At the ML-r²SCAN level, CoW(PO4)2 [C2/m] shows a VB1–VB2 splitting in the spin channel of the VBM of 0.249 eV.
According to ML-r²SCAN+U, RaMgNiF6 [P-31c] has a VB1–VB2 splitting in the spin channel of the VBM of 0.000 eV.
According to ML-r²SCAN, CsLa9Ir4O24 [I4/m] has a VB1–VB2 splitting in the spin channel of the VBM of 0.010 eV.
According to ML-r²SCAN+rVV10, La3CrSe6 [Pnnm] has a VB1–VB2 splitting in the spin channel of the VBM of 0.056 eV.
At the ML-r²SCAN level, Bi2MnGeSe6 [P4/m] shows a VB1–VB2 splitting in the spin channel of the VBM of 0.028 eV.
According to ML-r²SCAN, Gd2OS2 [Pnma] has a VB1–VB2 splitting in the spin channel of the VBM of 0.024 eV.
According to ML-r²SCAN, Cs2KV(CN)6 [P21/c] has a VB1–VB2 splitting in the spin channel of the VBM of 0.000 eV.
According to ML-r²SCAN+rVV10, NpNa4S4 [C2/m] has a VB1–VB2 splitting in the spin channel of the VBM of 0.103 eV.
At the ML-r²SCAN+U level, Ni6Cu3Cl10O3F5 [C2/c] shows a VB1–VB2 splitting in the spin channel of the VBM of 0.006 eV.
At the ML-r²SCAN+U level, Zr2Fe2Mg3SiO12 [I41/acd] shows a VB1–VB2 splitting in the spin channel of the VBM of 0.000 eV.
According to ML-r²SCAN+U, KGe2V3O9 [P63/mmc] has a VB1–VB2 splitting in the spin channel of the VBM of 0.001 eV.
According to ML-r²SCAN+U, NiZn2Ca2O5 [P1] has a VB1–VB2 splitting in the spin channel of the VBM of 0.104 eV.
According to ML-r²SCAN+U, V3Nb2Mn2Ti3Sr10O30 [P-1] has a VB1–VB2 splitting in the spin channel of the VBM of 0.047 eV.
According to ML-r²SCAN, KGdZnO3 [Cmcm] has a VB1–VB2 splitting in the spin channel of the VBM of 0.004 eV.
At the ML-r²SCAN+rVV10 level, CoTl4MnS4 [Ibam] shows a VB1–VB2 splitting in the spin channel of the VBM of 0.041 eV.
At the ML-r²SCAN+rVV10 level, C28H24CoN18 [P-1] shows a VB1–VB2 splitting in the spin channel of the VBM of 0.120 eV.
At the ML-r²SCAN+U level, Fe3Ni9Cl15O4F5 [P-1] shows a VB1–VB2 splitting in the spin channel of the VBM of 0.041 eV.
According to ML-r²SCAN, AgNpP2O8 [P-3] has a VB1–VB2 splitting in the spin channel of the VBM of 0.032 eV.
At the ML-r²SCAN+U+rVV10 level, MnSn2B2O6 [C2/m] shows a VB1–VB2 splitting in the spin channel of the VBM of 0.246 eV.
At the ML-r²SCAN+U level, MnBa2As2O6 [C2/m] shows a VB1–VB2 splitting in the spin channel of the VBM of 0.216 eV.
According to ML-r²SCAN+rVV10, IrRb2N2Br4 [C2/m] has a VB1–VB2 splitting in the spin channel of the VBM of 0.238 eV.
At the ML-r²SCAN+U+rVV10 level, CrTlCsCl6 [P312] shows a VB1–VB2 splitting in the spin channel of the VBM of 1.008 eV.
At the ML-r²SCAN+U level, MnSnF6 [Fm-3m] shows a VB1–VB2 splitting in the spin channel of the VBM of 0.167 eV.
According to ML-r²SCAN+U, Cr3RbO8 [Pnma] has a VB1–VB2 splitting in the spin channel of the VBM of 0.001 eV.
At the ML-r²SCAN+rVV10 level, RbCeMnSe3 [Cmcm] shows a VB1–VB2 splitting in the spin channel of the VBM of 0.000 eV.
According to ML-r²SCAN, AgTi4V6O24 [P-1] has a VB1–VB2 splitting in the spin channel of the VBM of 0.123 eV.
At the ML-r²SCAN level, PuGaF6 [R-3m] shows a VB1–VB2 splitting in the spin channel of the VBM of 0.011 eV.
At the ML-r²SCAN level, OsAlSr2O6 [Fm-3m] shows a VB1–VB2 splitting in the spin channel of the VBM of 0.481 eV.
At the ML-r²SCAN+U level, Ti2Sc3CoO10 [P21] shows a VB1–VB2 splitting in the spin channel of the VBM of 0.008 eV.
According to ML-r²SCAN+U, MnZnMg2O4 [I-42m] has a VB1–VB2 splitting in the spin channel of the VBM of 0.015 eV.
According to ML-r²SCAN+U, NiCaSiO5 [C2/c] has a VB1–VB2 splitting in the spin channel of the VBM of 0.008 eV.
At the ML-r²SCAN+U level, U3Na4Rb2Cl18 [P42/mnm] shows a VB1–VB2 splitting in the spin channel of the VBM of 0.001 eV.